Estimated by a model fitted to DFT

ML-estimated HSE06 predicts that a nearest-neighbor As(Hf)–Sc(Hf) pair in HfO2 (hafnium(IV) oxide) in Pca2_1 (remark: shallow levels aren't counted) has a (-2/-4) transition level above the valence band of 4.99 eV. ML-HSE06 gives N migration by the vacancy mechanism in SiC in F-43m (3C, on C's site, paired with a vacancy of C, charge 0) a migration barrier of 3.83 eV.